Properties predicted by machine learning for known or invented materials.

With ML-r2SCAN, we obtain for glassy (SrO)<sub>0.89</sub>(MgO)<sub>0.08</sub>(SiO<sub>2</sub>)<sub>0.03</sub> (remark: a learned potential made the glass) a static relative permittivity of 13.5. With ML-r²SCAN+rVV10, we obtain for glassy Sb<sub>16</sub>Te<sub>33</sub>Se<sub>29</sub>S<sub>22</sub> (at.%) (remark: a learned potential made the glass) a ρ of 4.85 g/cm3. Calculations on SrCaAl<sub>2</sub> (Cmcm, #63) with ML-r2SCAN yield an enthalpy of formation of -0.23 eV atom⁻¹. Calculations on In<sub>2</sub>SnS (R-3m, #166) with ML-r2SCAN yield a plasma energy of 5.40 eV. Calculations on the WO<sub>3</sub>(001)/Ca(111) interface with ML-r²SCAN+rVV10 (remark: this method failed a lab check) yield a work of separation of 3.46 J/m^2. With ML-r²SCAN+rVV10 with HSE06 band edges, we obtain for the La<sub>Ba</sub> defect in BaLaSbTe (R3m, #160) (remark: further charges may be stable) a trap level E<sub>t</sub> − E<sub>v</sub> (0/+1) of 0.85 eV. With ML-G0W0 with spin-orbit coupling, we obtain for Ge<sub>3</sub>N<sub>4</sub> (Fd-3m, #227) a predicted E<sub>g</sub> of 3.67 eV. With ML-r2SCAN, we obtain for amorphous Si38Ge32Co30 oxynitride with 6% N (remark: a learned potential made the glass) a static relative permittivity of 6.48. With ML-r2SCAN, we obtain for a dilute Sn solute in Mg (P63/mmc) an enthalpy of dissolution of the solute from its elemental form of -0.31 eV. Calculations on MnTiTe<sub>2</sub> (P2<sub>1</sub>/c, #14) with ML-r2SCAN yield a static relative permittivity of 18.0. With ML-r²SCAN with hybrid band edges, we obtain for amorphous Al0.7Sn0.3O1.2N0.3 on monolayer MoS2 (remark: a learned potential made the glass; this method failed a lab check) a conduction band discontinuity (insulator relative to the semiconductor) of 0.47 eV. Calculations on Fe<sub>3</sub>Au<sub>4</sub> (I4/mmm, #139) with ML-r2SCAN yield an enthalpy of formation of 0.03 eV atom⁻¹. With ML-r²SCAN+U, we obtain for Sr2CoTaO6 (No. 12) an effective mass of electrons of 0.81 m_0. Calculations on the interface between a-Th<sub>0.7</sub>Si<sub>0.3</sub>O<sub>1.45</sub>N<sub>0.36</sub> and GaN with ML-r²SCAN with hybrid band edges (remark: a learned potential made the glass; this method failed a lab check) yield a conduction band discontinuity (insulator relative to the semiconductor) of 1.94 eV. Calculations on the interface between a-Mg<sub>2</sub>P<sub>2</sub>O<sub>7</sub> and 4H-SiC with ML-r²SCAN with hybrid band edges (remark: a learned potential made the glass; this method failed a lab check) yield a conduction band discontinuity (insulator relative to the semiconductor) of 3.11 eV. With ML-HSE06, we obtain for Br on O's site in CaMgNiO3 (C2/m) (remark: further charges may be stable) a trap level E<sub>t</sub> − E<sub>v</sub> (0/+1) of 3.95 eV.